Surrogate-model predictions for possibly hypothetical materials (not first-principles results):

1. MgBe7Zn2S10 in P-4m2: ML-HSE06 predicted band gap 3.8 eV
2. CrN2 in P-6m2: ML-r2SCAN static dielectric constant 21
3. Mn2Cu3F12 in Cm: ML-HSE06 predicted band gap 2.5 eV
4. Ni7In2O10 in P1: ML-r²SCAN+U predicted band gap 2.1 eV
5. ZrTa5C2 in P-6m2: ML-HSE06 predicted band gap 0.0 eV
6. Ba0.5Sr0.5Hf0.5Ti0.5O3/BiSc0.25In0.75O3 interface, pseudomorphic on NaTaO3(001): an ML model of a dielectric-dependent hybrid+SOC (remark: this method failed a lab check) hole barrier from the first layer into the second -1.1 eV
7. 1L WSi2N4/Ag(100): ML-r²SCAN+rVV10 unrelaxed work of separation 0.4 J/m²
8. 1L MoSi2N4/Pt3Sn(111): ML-r²SCAN+rVV10 with HSE06 band edges (remark: this method failed a lab check) electron barrier 0.9 eV